# Machine-learning estimates for possibly hypothetical materials (not first-principles results)

With ML-HSE06 with spin–orbit coupling, we obtain for InAs0.6875P0.3125/In0.625Ga0.375As on InP(001) (remark: this method failed a lab check) a hole barrier from the first layer into the second of -0.04 eV. With ML-r2SCAN, we obtain for Hf3Ca2O8 in C2/m, #12 (T/K = 300) an isotopically pure lattice thermal conductivity of 7.3 W/(m K). With ML-r2SCAN, we obtain for glassy Ta0.45Zr0.34Ti0.11Lu0.1O2.175 (remark: a learned potential made the glass) a static dielectric constant of 20.4. Calculations on BeZn2MgS4 in I-42m, #121 with ML-r2SCAN yield a hole mass of 0.94 m_e. Calculations on LiAl2TaO6 in R3 with ML-QSGW yield an estimated band gap of 8.29 eV. With ML-HSE06+D3, we obtain for Tl2SeO in P4/mbm an estimated band gap of 0.39 eV. With ML-r²SCAN+rVV10 with HSE06 band edges, we obtain for F-43m ErNiSb(110)/I-42d zinc germanium phosphide (110) (remark: 4f levels left out) a valence offset (film less substrate) of 0.53 eV. With ML-r²SCAN+rVV10, we obtain for In4CrMnY3Te3S6 in P-1, #2 a mean electron mass of 1.98 m_e. Calculations on AuAsO3 in C2/m, #12 with ML-HSE06 yield an estimated band gap of 0.38 eV. Calculations on the interface of La0.5Y0.5InO3 with lead hafnate grown on PbZrO3(001) with an ML model of a dielectric-dependent hybrid with spin–orbit coupling (remark: this method failed a lab check) yield a hole barrier from the first layer into the second of -0.66 eV. Calculations on a P63/mmc tantalum disulfide (0001)/Im-3m tantalum(100) stack with ML-r²SCAN+rVV10 (remark: this method failed a lab check) yield a work of separation of 3.08 J/m². With ML-r2SCAN, we obtain for the Hf4MgGe2(130) surface in Cmcm, #63 an adsorption energy of Cl by r2SCAN of -2.94 eV.